monoclinic strontium magnesium manganese oxide (SrMg10Mn3O14) (C2/c) was studied in ML-r2SCAN, where its magnetic moment equals 0.000 μB per atom.

monoclinic thallium silver chromium sulfide (Tl2AgCrS4) (P21/c) was studied in ML-r2SCAN, where its largest atomic moment equals 1.37 μB.